Estimates, from a fitted model

Columns: ML-estimated second-order elastic constant C44 [GPa]; ML-estimated coefficient of linear thermal expansion [10⁻⁶/K]; ML-estimated Debye temperature Θ_D [kelvins]; ML-estimated hardness [GPa]
PrPt3 67, 10.7, 242, 3.34
Al0.8Fe0.5688Cu5.7512W0.88 74, 13.6, 331, 5.3
FPd2 30.2, 14.6, 244, 1.71
AlCrLu2 44.2, 11.4, 248, 4.21
Cs2O24Tb6Zr7 79, 8.2, 479, 11.5
Li0.37Bi1.63O3 30.4, 16.1, 241, 3.71
Ag0.8Cd0.2 40.8, 20.9, 202, 1.32
MoTeV 40.0, 10.0, 255, 3.56
Rb2AgBiCl6 7.9, 24.1, 164, 0.77
Bi1.92Sb0.08Te3 26.2, 15.1, 161, 0.99
NbCoI5O7 16.6, 17.9, 212, 3.57
CNb2 102, 6.3, 494, 9.7
Cr2NaO8Rb3 13.9, 30.9, 271, 2.03
GaSm 41.2, 13.7, 275, 3.11
Nb0.7Mo0.3 38.9, 6.9, 324, 2.93
Zn1.34Cu0.66 46.5, 22.0, 364, 2.89
LuRh3 101, 10.9, 308, 2.15
MnSi2 117, 11.0, 729, 12.1
CdCu2 52, 19.6, 257, 2.39
Al0.28Sc0.72N 166, 8.4, 847, 19.6
Mo0.93Re0.07 [Im-3m] 117, 5.4, 446, 3.40
Ga23Mn23Pt54 83, 12.2, 243, 3.53
CuFePd 79, 15.3, 324, 2.61
Fe0.58Mn0.42 141, 13.2, 428, 4.96
BrF6Na 10.8, 37.8, 234, 1.20
Cs0.8Tl0.2Br 4.85, 41.3, 114, 0.257
Dy4FeH12 47.3, 13.8, 427, 5.5
ZrC0.99N0.01 164, 7.2, 713, 26.0
Al4FeGe2Lu 56, 11.4, 393, 4.91
Al9In4S21Se6V3 14.2, 9.9, 245, 2.49
B3Mo5 182, 6.9, 586, 21.9
Nb3Sn0.9Ge0.1 [Pm-3n] 43.5, 9.4, 239, 6.0